Q: What does ML-r2SCAN+rVV10 give for an In (101) coating on LiCl (110) (rock salt structure) (remark: this method failed a lab check)?
A: The separation work is 0.30 J/m2.

Q: What does ML-r2SCAN+rVV10 give for the (100) surface of Ba2Pd5P in I4mm?
A: The surface energy γ is 1.01 J/m2.

Q: What does ML-r2SCAN+rVV10 give for amorphous Ge50Si5Te22Se23 (remark: a learned potential made the glass)?
A: The per-atom formation energy is -0.01 eV/atom.

Task: estimate the ML-HSE06 with spin–orbit coupling result for GaAs0.4375Sb0.5625/Zn0.6875Mg0.3125Se on AlP0.4375Sb0.5625(001) (remark: this method failed a lab check).
Answer: conduction band offset of Zn0.6875Mg0.3125Se with respect to GaAs0.4375Sb0.5625 0.12 eV

Task: estimate the ML-RPBE result for a (01-12) slab of SnAu2As in R-3m.
Answer: DFT-RPBE adsorption energy E_ads of H 0.21 eV

Q: What does ML-r2SCAN give for a (110) slab of RhNiMnMg in F-43m?
A: The ΔE_ads(CO) at the r²SCAN level is -2.24 eV.

Task: estimate the ML model of a dielectric-dependent hybrid with spin–orbit coupling result for the junction between β-Al0.25In0.25Ga1.5O3 and β-(In0.125Lu0.875)2O3, pseudomorphic on β-Ga2O3(010) (remark: this method failed a lab check).
Answer: valence band offset of β-Al0.25In0.25Ga1.5O3 with respect to β-In0.25Lu1.75O3 -0.63 eV

Task: estimate the ML-DD-RSH-CAM result for a substitutional nitrogen impurity at the selenium site (NSe) in ordered CuAlSe1.5S0.5 in C2 (remark: further charges may be stable).
Answer: acceptor level (0/-1) above Ev 1.13 eV

Task: estimate the ML-r2SCAN result for ZrCr2 on Cd2SeTe(110).
Answer: areal energy density of the interface 0.26 J/m2

Q: What does ML-r2SCAN+U give for Ag3Cu9AlMn2O16 in Pmn21?
A: The estimated band gap is 0.39 eV.

Q: What does ML-r2SCAN+rVV10 give for Zn2MgSb6 in F222 (temperature: 300)?
A: The directionally averaged lattice thermal conductivity κl at 300 K for a monoisotopic composition (Peierls–Boltzmann equation, r2SCAN) is 2.63 W m⁻¹ K⁻¹.

Q: What does ML-r2SCAN give for La2ZrS3 in P63/mmc?
A: The estimated band gap is 0.00 eV.

Q: What does ML-r2SCAN+rVV10 give for a (001) slab of HgAg2SiTe3Se in Cm?
A: The surface energy γ is 0.36 J/m2.

Task: estimate the ML-r2SCAN on a learned potential's paths result for migration of the gallium interstitial in Ga4Sr2Ba in C2221 (path: the easiest).
Answer: migration energy barrier 0.49 eV

Q: What does ML-r2SCAN+rVV10 give for a (0001) slab of WAu in P6/mmm?
A: The E_vac − EF is 4.80 eV.

Q: What does ML-r2SCAN give for Pd14Ga6Sc3Zr3Lu6 in P2?
A: The free-carrier plasma frequency is 2.75 eV.